Compound & Functional & Remark & n-type SBH [eV] \\
\hline
fcc Al (100)/tetragonal AgTcO₄ (001) interface & ML-r²SCAN+rVV10 with HSE06 band edges & this method failed a lab check & 0.11 \\